La12SiPd4Rh (Imm2) by ML-DFT (r2SCAN) → heat of formation -0.55 eV/atom
monoclinic LaSi<sub>2</sub>BO<sub>7</sub> (#8) by ML-r2SCAN+rVV10 → heat of formation -3.16 eV/atom